Estimates, from a fitted model

# ML-estimated conduction-band effective mass [m₀]; ML-estimated static relative permittivity; ML-estimated elastic modulus [gigapascals]; ML-estimated Debye temperature [kelvins]
RuS1.764N0.196, 0.56 16.9 258 488
GePtS4, 0.62 12.2 66 260
Cd1.45Ga1.1Ti0.0045Hf0.4455O4 (Fd-3m), 0.265 16.8 164 402
Cd0.16Hg0.84Te, 0.0292 19.0 37.8 139
RbMgSb, 0.239 11.2 35.3 216
Cd1.45In0.88Fe0.22Sn0.45O4, 0.240 15.2 145 377
Cu2Zn3Se4, 0.134 10.3 75 259
Zn0.5Mn0.5Se, 0.360 9.0 53 234